Estimates, from a fitted model

For each compound: ML-estimated melting point [K]; ML-estimated hardness [GPa]
SrTi6: 1484 2.73
NdSi2Zn: 1451 5.4
GaI11S2: 417 0.72
CuSb2: 763 3.73
F2S (No. 139): 250 1.11
Ho26Ni8Al9: 1180 4.07
Br4Cs2S: 633 0.56
Ga4Ti3 (No. 71): 1500 5.2
AgF4Rh (No. 79): 894 2.42
GdScEr2S2O4: 2223 6.0
CaO7P4: 855 5.1
Ti3Ni: 1394 5.7
CaCe2: 923 0.50
Gd2.98Nd0.02Ga5S12: 1393 3.64
Cu2O29Pt3Se9Tm2: 986 4.17
Cr2Cu3Na4O8: 1437 5.4